Learned estimates of DFT results for possibly hypothetical materials (not first-principles results)

When BeInGaO4 (space group Pnma, No. 62) is calculated with ML-hybrid DFT (HSE06), the estimated band gap Eg is 4.36 eV.

When NaBeBAs2 (space group I-4m2, No. 119) is calculated with ML-hybrid DFT (HSE06), the estimated band gap Eg is 0.72 eV.